Approximate values from a learned model for materials that may not exist (not calculations):

Calculations on EuBi2O4I(001) (space group P4/mmm, No. 123) (from the bulk band edges) with ML-r2SCAN yield a valence band maximum below the vacuum level of 6.7 eV. Calculations on a-HfO2-BaO-TiO2 (molar ratio 68:21:11) with ML-r2SCAN+rVV10 (remark: a learned potential made the glass) yield a Young's modulus of 103 GPa. Calculations on the CuAu(101)/SiO2(110) (rutile structure) interface with ML-r2SCAN+rVV10 (remark: this method failed a lab check) yield a W_sep of 0.8 J m⁻². With ML-r2SCAN+rVV10, we obtain for the V(110)/W-terminated WC(0001) (tungsten carbide structure) interface (remark: this method failed a lab check) a W_sep of 5.7 J m⁻². With ML-r2SCAN, we obtain for Mg3NiPd6Pt6 (space group R3, No. 146) a B_0 of 181 GPa. Calculations on an Al0.25Ga0.75As/AlAs0.75P0.25 heterostructure on Ge(110) with ML-HSE06 + SOC (remark: this method failed a lab check) yield a ΔE_v (Al0.25Ga0.75As relative to AlAs0.75P0.25) of 0.5 eV. Calculations on a Zn0.625Mg0.375Se0.75Te0.25/Zn0.375Cd0.1875Mg0.4375Se heterostructure on InSb(001) with ML-HSE06 + SOC (remark: this method failed a lab check) yield a ΔE_v (Zn0.625Mg0.375Se0.75Te0.25 relative to Zn0.375Cd0.1875Mg0.4375Se) of 0.3 eV. With ML-r2SCAN, we obtain for LiSrAlS3(010) (space group Pnma, No. 62) (from the bulk band edges) a valence band maximum below the vacuum level of 5.2 eV. With ML-r2SCAN+rVV10, we obtain for C8H12N6NiO6 (space group P2_1/c, No. 14) a hole mass of 8 m_0. Calculations on Na2HPO3·5H2O (space group Pmn2_1, No. 31) with ML-r2SCAN and r2SCAN+rVV10 yield an optical dielectric constant of 2.2. Calculations on monolayer Sb2Te3 on IrTe2 with ML-r2SCAN+rVV10 yield a work of adhesion W_adh for rigid separation of 0.3 J m⁻². Calculations on a Si0.75Ge0.15625Sn0.09375/Si0.9375Ge0.0625 heterostructure on Ge(110) with ML-HSE06 + SOC (remark: this method failed a lab check) yield a ΔE_v (Si0.75Ge0.15625Sn0.09375 relative to Si0.9375Ge0.0625) of 0.1 eV. Calculations on RuOsBi4 (space group P2_1/c, No. 14) with ML-r2SCAN yield a modulus of rigidity of 56 GPa. Calculations on InSi6 (space group Cmcm, No. 63) with ML-r2SCAN (remark: without LO-TO splitting) yield a highest Γ-point phonon frequency of 478 1/cm. Calculations on an In0.1875Ga0.8125As0.5625P0.4375/Al0.625Ga0.375As0.9375Sb0.0625 heterostructure on GaAs(001) with ML-HSE06 + SOC (remark: this method failed a lab check) yield a ΔE_v (In0.1875Ga0.8125As0.5625P0.4375 relative to Al0.625Ga0.375As0.9375Sb0.0625) of 0.0 eV. Calculations on Ti3NbAl2 (space group Cmmm, No. 65) with ML-r2SCAN yield a Drude plasma energy ħΩ_p of 2.5 eV. With ML-r2SCAN, we obtain for Sb3Ni on a-HfO2 (remark: a learned potential made the glass) a work of adhesion W_ad for rigid separation of 0.3 J m⁻². With ML-r2SCAN, we obtain for amorphous Ge38S23Te28Se11 (remark: a learned potential made the glass) a DC dielectric constant of 15. With ML-r2SCAN+rVV10 with HSE06 band edges, we obtain for P-3m1 TiTe2(0001) on R-3m GaGeTe(0001) (remark: this method failed a lab check) an n-type SBH of 0.9 eV. With ML-r2SCAN, we obtain for a-Se55P45 (remark: a learned potential made the glass) a DC dielectric constant of 10. Calculations on a Zn0.6875Cd0.3125Se/AlAs heterostructure on GaAs(001) with ML-HSE06 + SOC (remark: this method failed a lab check) yield a ΔE_c (AlAs relative to Zn0.6875Cd0.3125Se) of 0.4 eV. Calculations on CoAu2Al3 (space group P4/mmm, No. 123) with ML-r2SCAN yield a B_0 of 153 GPa. Calculations on Li2Mg2SiTe (space group R-3m, No. 166) with ML-r2SCAN yield an ε_elec from r2SCAN of 8. With an ML model of the study of a defect (r2SCAN+rVV10, against HSE06's band edges), we obtain for a hydrogen interstitial in Ca4Bi2O (space group I4/mmm, No. 139) (remark: further charges may be stable) a defect formation enthalpy at mid-gap E_F under the growth conditions most favourable to the defect of 1.2 eV.